Surrogate-model predictions

With surrogate r2SCAN+rVV10, we obtain for SnSe(100) (Pnma) on an Ag2O(110) (Pn-3m) substrate a work per unit area to separate the interface into two free surfaces of 1.2 J m⁻².

With surrogate r2SCAN+rVV10, we obtain for I4/mcm Pt3Ge(101) on Pm-3m YPd3(100) a work per unit area to separate the interface into two free surfaces of 3.6 J m⁻².

Calculations on P63/mmc V2AlC(0001) on Fm-3m Au(110) with surrogate r2SCAN+rVV10 yield a work per unit area to separate the interface into two free surfaces of 3.5 J m⁻².

Calculations on P21/m ZrTe3(001) on P63/mcm Sc5Ge3(10-10) with surrogate r2SCAN+rVV10 yield a work per unit area to separate the interface into two free surfaces of 2 J m⁻².

Calculations on Ca3VN3(001) (Cmcm) on a CuAlSe2(110) (I-42d) substrate with surrogate r2SCAN+rVV10 yield a work per unit area to separate the interface into two free surfaces of 1.2 J m⁻².

With surrogate r2SCAN+rVV10, we obtain for Re(0001) (P63/mmc) on a BaSrTi2O6(110) (I4mm) [perovskite (100)] substrate (remark: this method failed a lab check: work of separation) a work per unit area to separate the interface into two free surfaces of 1.7 J m⁻².

Calculations on Mo(111) (Im-3m) on a CaF2(110) (Fm-3m) substrate with surrogate r2SCAN+rVV10 (remark: this method failed a lab check: work of separation) yield a work per unit area to separate the interface into two free surfaces of 1.1 J m⁻².

Calculations on PtSi(101) (Pnma) on a CaZn2As2(0001) (P-3m1) substrate with surrogate r2SCAN+rVV10 (remark: this method failed a lab check: work of separation) yield a work per unit area to separate the interface into two free surfaces of 1.4 J m⁻².

Calculations on P-62m Pd2Si(11-21) on R-3m LiCoO2(0001) with surrogate r2SCAN+rVV10 (remark: this method failed a lab check: work of separation) yield a work per unit area to separate the interface into two free surfaces of 1 J m⁻².

Calculations on Ta5Si3(101) (I4/mcm) on a NbIr3(111) (Pm-3m) substrate with surrogate r2SCAN+rVV10 yield a work per unit area to separate the interface into two free surfaces of 5 J m⁻².

With surrogate r2SCAN+rVV10, we obtain for CuTe(001) (Pmmn) on a TiGe2(001) (Fddd) substrate a work per unit area to separate the interface into two free surfaces of 0.6 J m⁻².

Calculations on TmIn3(110) (Pm-3m) on a K3AuO(110) (Pm-3m) substrate with surrogate r2SCAN+rVV10 (remark: this method failed a lab check: work of separation) yield a work per unit area to separate the interface into two free surfaces of 0.9 J m⁻².

With surrogate r2SCAN+rVV10, we obtain for VB2(10-11) (P6/mmm) on a SnO2(100) (P42/mnm) substrate (remark: this method failed a lab check: work of separation) a work per unit area to separate the interface into two free surfaces of 2 J m⁻².

Calculations on Y(0001) on NbC(001) with surrogate r2SCAN+rVV10 (remark: this method has passed no lab check, and failed one on pairs that react) yield a reversible work per unit area to separate the interface into two free surfaces of 2.9 J m⁻².

Calculations on Sb(0001) on TiAl-terminated Ti3AlN(111) with surrogate r2SCAN+rVV10 (remark: this method has passed no lab check, and failed one on pairs that react) yield a reversible work per unit area to separate the interface into two free surfaces of 1.7 J m⁻².

With surrogate r2SCAN+rVV10, we obtain for Ta2B(101) (I4/mcm) on an YbHg(110) (Pm-3m) substrate a work per unit area to separate the interface into two free surfaces of 2.6 J m⁻².